Within ML-r2SCAN, Gd3GaNiBi2Pd8 [P-62m] is found to have a reflectance at 550 nm of 52 %.